Machine-learning estimates, not calculations

| Compound | Functional | Remark | Work of separation [J/m²] |
|---|---|---|---|
| MgMoN2(10-12)/SiGe(110) junction | ML-r2SCAN+rVV10 | - | 1.96 |
| trigonal Pr2O3(0001)/RbSmO2(10-11) junction | ML-r2SCAN+rVV10 | - | 0.73 |
| Fd-3m NdMg2(111) on I4/mcm Zr2Ni(110) | ML-r2SCAN+rVV10 | - | 2.65 |
| P4/mmm NbRu(101) on Pmmn TaNi3(100) | ML-r2SCAN+rVV10 | - | 4.93 |
| Fd-3m LaMg2(111) on P63/mmc Zr(10-10) | ML-r2SCAN+rVV10 | - | 2.5 |
| Al(100)/YSi(001) junction | ML-r2SCAN+rVV10 | - | 1.69 |
| CuAl2(101)/Ba2Bi2O5(100) junction | ML-r2SCAN+rVV10 | this method failed a lab check: work of separation | 1.3 |
| TaS3(10-1)/Co2Si(100) junction | ML-r2SCAN+rVV10 | - | 2.08 |